| compound | symmetry | functional | result |
|---|---|---|---|
| ScAcO₃ | Pnma | ML-DFT (r2SCAN) | highest LO phonon frequency at Γ 670 1/cm |
| SnIn₃ZnBe₁₈La₄ | P3̄m1 | ML-DFT (r2SCAN) | solar absorptance α_s (opaque) 40 % |